Machine-learning estimates, not calculations

We ran ML-predicted HSE06 on Ba on Si's site next to interstitial H in HfSiO4 in I41/amd and found that its binding energy (positive if they attract) (between neutral defects) is 5.39 eV.
When Sn incorporated on the Zr sublattice complexed with Cr at an interstitial site in monoclinic zirconium(IV) oxide is calculated with ML-HSE06, the binding energy (positive if they attract) (Fermi level at mid-gap) is 0.32 eV.
We ran ML-HSE06 on interstitial Mn next to interstitial N in monoclinic HfO2 in P21/c and found that its binding energy (positive if they attract) (Mn_i(+2) + N_i(-1) → Mn_i–N_i(+1)) is 1.55 eV.
When Zr incorporated on the Al sublattice complexed with Cl at an interstitial site in α-aluminum(III) oxide is calculated with ML-predicted HSE06, the binding energy (positive if they attract) (Fermi level at the valence band's top) is -0.4 eV.
When Ta on Ga's site next to a vacancy of N in wurtzite GaN in P63mc is calculated with ML-estimated HSE06, the binding energy (positive if they attract) (Ta_Ga(0) + v_N(-1) → Ta_Ga–v_N(-1)) is 2.19 eV.
When Mn incorporated on the Al sublattice complexed with O at an interstitial site in wurtzite aluminium nitride is calculated with estimated HSE06, the binding energy (positive if they attract) (Mn_Al(0) + O_i(0) → Mn_Al–O_i(0)) is 0.86 eV.
We ran ML-HSE06 on Be at a substitutional site complexed with a Si interstitial in elemental silicon-I and found that its binding energy (positive if they attract) (Fermi level at the valence band's top) is 3.23 eV.
We ran ML-predicted HSE06 on O incorporated on the Si sublattice complexed with Zn incorporated on the C sublattice in 4H-carborundum in No. 186 and found that its binding energy (positive if they attract) (O_Si(0) + Zn_C(-1) → O_Si–Zn_C(-1)) is 3.24 eV.
We ran estimated HSE06 on La on Mo's site next to Ta on Mo's site in 2H-MoS2 in P63/mmc and found that its binding energy (positive if they attract) (Fermi level at the conduction band's bottom) is -0.48 eV.
We ran estimated HSE06 on F incorporated on the O sublattice complexed with I incorporated on the O sublattice in hafnium zirconate in No. 7 (an ordered alloy) and found that its binding energy (positive if they attract) (Fermi level at mid-gap) is 0.14 eV.
When P on In's site next to interstitial Li in bixbyite In2O3 in Ia-3 is calculated with ML-predicted HSE06, the binding energy (positive if they attract) (Fermi level at the conduction band's bottom) is 0.6 eV.
We ran ML-estimated HSE06 on As incorporated on the O sublattice complexed with an O interstitial in monoclinic gallium sesquioxide and found that its binding energy (positive if they attract) (As_O(+3) + O_i(+1) → As_O–O_i(+4)) is 2.15 eV.